Compound; Space group; System; Functional; Remark; Result
Sn3NF3; Pm-3m; -; ML-HSE06 hybrid DFT; -; estimated bandgap 1.0 eV
Rh(111)/TaC(001) (rock salt structure) interface; -; -; ML-r2SCAN+rVV10; this method failed a lab check; reversible work per unit area to separate the interface into two free surfaces 3.9 J/m²
Ag2MgSiO4; Pc; (010) surface plane; ML-r2SCAN meta-GGA; -; DFT-r2SCAN adsorption energy of atomic oxygen 3.1 eV
GaAs1−xSbx (x = 0.8125)–AlAs1−xPx (x = 0.375) heterointerface on GaAs(001); -; -; ML-HSE06 + SOC; this method failed a lab check; VBM of the first layer relative to the second layer 1.7 eV
C15H12Sr2O2S; P21; -; ML-r2SCAN+rVV10; -; formation energy per atom -0.4 eV/atom
Nb9O14; P4mm; neutral oxygen-site vacancy (V(O)), O-rich conditions; ML-r2SCAN meta-GGA; -; energy of formation 5.2 eV
amorphous 48.2SiO2·31.3GeO2·12.7Ta2O5·7.8Nb2O5; -; -; ML-r2SCAN+rVV10; a learned potential made the glass; E-modulus 61 GPa
CsTe; Fm-3m; tellurium vacancy hopping, path: the easiest; ML-r2SCAN on a learned potential's paths; -; diffusion barrier 0.6 eV
Sr2PbHfO6; R-3; (01-12) surface plane; ML-r2SCAN meta-GGA; -; ionisation energy 5.0 eV
NaCaAs3O9; P-1; -; ML-r2SCAN+rVV10; -; modulus of rigidity (G) 31 GPa
Pd; P6/mmm; dilute Sb impurity; ML-r2SCAN meta-GGA; -; enthalpy of solution from the pure element -1.6 eV
CuCrS2; R3m; -; ML-HSE06 hybrid DFT; -; high-frequency dielectric constant ε∞ 9
Tl3IrO3; P63/m; -; ML-r2SCAN meta-GGA; -; average electron effective mass 0.5 m_0
ZrNiSi; Pnma; Ni–Si antisite pair, charge: 0; ML-r2SCAN meta-GGA; -; ΔE for site exchange of a nearby atom pair 2.5 eV
hexagonal Ti(10-11) on a tetragonal Ga2AsP(001) [zincblende (100)] substrate; -; -; ML-r2SCAN+rVV10 with HSE06 band edges; this method failed a lab check; Ec − EF at the interface 1.1 eV
SrSn0.5Ti0.5O3/AgTa0.75Nb0.25O3 on BaHf0.25Ti0.75O3(001); -; -; an ML model of a dielectric-dependent hybrid + SOC; this method failed a lab check; VBM of the first layer relative to the second layer -0.9 eV
VIr3; Pm-3m; neutral iridium-site vacancy (v(Ir)), Ir-rich conditions; ML-r2SCAN meta-GGA; -; energy of formation 3.0 eV
BaSi4Mg5; P2/m; -; ML-r2SCAN meta-GGA; -; Drude plasma frequency 2.2 eV
rhombohedral ZnCO3(10-14)/tetragonal BaSrTi2O6(100) [perovskite (110)] heterointerface; -; -; ML-r2SCAN+rVV10 with HSE06 band edges; -; VBM of the film relative to the substrate -0.5 eV
Y4GeS7; P-3m1; neutral sulfur-site vacancy (V(S)), S-rich conditions; ML-HSE06+D3; -; energy of formation 3.7 eV
Ga0.7Y0.3O1.5/GaN gate stack; -; -; ML-r2SCAN with hybrid band edges; "a learned potential made the glass; this method failed a lab check"; CBM of the insulator relative to the semiconductor 0.7 eV
AlSnN; P3m1; (11-20) surface plane; ML-r2SCAN meta-GGA; -; work function φ 4.1 eV
Pd2B on 3C-SiC(110); -; -; ML-r2SCAN with HSE06 band edges; this method failed a lab check; Ec − EF at the interface 0.5 eV
LaRhTeO6; P312; -; ML-HSE06 hybrid DFT; -; formation energy per atom -1.8 eV/atom